Surrogate-model predictions

{"compound": "m-HfO2", "system": "1NN complex of the H_i defect with Hf substituting for O", "method": "ML-estimated HSE06", "binding energy for E_F pinned at mid-gap [eV]": 0.28}